ML estimates for real and hypothetical materials (not simulated directly)

Calculations on the interchange of one Rh atom and one Y atom in YRhGa6 (P4/mmm) (charge: 0) with ML-DFT (r2SCAN) yield an energy to exchange two nearby atoms of 2.8 eV.
With ML-r²SCAN+rVV10 with HSE06 band edges, we obtain for the As(01-12)/ML TiS3 junction (remark: this method failed a lab check) an electron barrier of 0.3 eV.
With ML-r²SCAN+rVV10 with HSE06 band edges, we obtain for V2O5(001) grown on Mg2NF(100) a valence offset (film less substrate) of -1.8 eV.
With ML-r²SCAN+rVV10, we obtain for glassy Cr51H41Si8 (2.459 g/cc) (remark: a learned potential made the glass) a Young's modulus of 192 GPa.
With ML-RPBE, we obtain for the PtTe3 (21-31) surface (R-3m) an adsorption energy of CO by RPBE of -0.2 eV.
With ML-r²SCAN with HSE06 band edges, we obtain for ScAs on 4H-SiC(000-1) (remark: this method failed a lab check) an electron barrier of 2.2 eV.
With an ML model of the study of adsorption in HSE06 (starting from r²SCAN's structures), we obtain for the Rh2HfCo (112) surface (I4/mmm) an adsorption energy of H by HSE06 of -0.9 eV.
With ML-r²SCAN+U, we obtain for V_Ni[0] in Ni2Po3O8 (C2/c) (under nickel-rich conditions) a defect formation energy of 4.5 eV.
Calculations on the interchange of one K atom and one Tl atom in TlKTe (Pnma) (charge: 0) with ML-r²SCAN+rVV10 yield an energy to exchange two nearby atoms of 0.2 eV.
Calculations on C and H on each other's sites in C3H5NO (P21/c) (charge: 0) with ML-DFT (r2SCAN) yield an energy to exchange two nearby atoms of 1.1 eV.
With ML-r²SCAN+rVV10 with HSE06 band edges, we obtain for AlInP2(100) [zincblende (110)] grown on CaB2O4(101) a valence offset (film less substrate) of 3.4 eV.
With ML-r²SCAN+rVV10, we obtain for glassy Si0.59Al0.41O1.26N0.36 (remark: a learned potential made the glass) a Young's modulus of 129 GPa.
Calculations on MnPdF4 (C2/m) (at 300 K) with ML-DFT (r2SCAN) yield an isotopically pure lattice thermal conductivity of 6 W/(m K).
Calculations on Fe2AuAl4Ge (Pnnm) with ML-DFT (r2SCAN) yield a predicted band gap of 0.0 eV.
Calculations on amorphous Fe20Ta50Co19Zr11 with ML-DFT (r2SCAN) (remark: a learned potential made the glass; the modulus is about 15% above a fully relaxed glass's) yield a Young's modulus of 127 GPa.
Calculations on Pt_Ga in InGa3P4 (P-43m) with an ML model of the study of a defect (r²SCAN, against HSE06's band edges) (remark: further charges may be stable) yield a defect's formation energy in mid-gap, under the growth that favours it of 2.4 eV.
Calculations on Mg dissolved in Ni at 700 K with ML-DFT (r2SCAN) yield a free energy of segregation to grain boundaries of -0.6 eV.
Calculations on amorphous Nb60Al22Si18 oxide with ML-r²SCAN+rVV10 (remark: a learned potential made the glass) yield a formation energy of -2.9 eV/atom.
With ML-DFT (r2SCAN), we obtain for W2AsSe2 (P21/m) a plasma frequency of 2.3 eV.
With ML-DFT (r2SCAN), we obtain for Ag2TiAl (P4mm) a plasma frequency of 4.2 eV.
Calculations on LaAlAs2 (P3m1) with ML-hybrid DFT (HSE06) yield a predicted band gap of 0.7 eV.
With ML-r²SCAN with HSE06 band edges, we obtain for an IrSn2/SiGe(110) Schottky contact (remark: this method failed a lab check) an electron barrier of 0.8 eV.
With ML-DFT (r2SCAN), we obtain for the chalcopyrite MgGeAs2 (110) surface (from the bulk band edges) an ionization energy of 5.2 eV.
With ML-DFT (r2SCAN), we obtain for the CsHgGaTe3 (001) surface (C2/c) an ionization energy of 4.5 eV.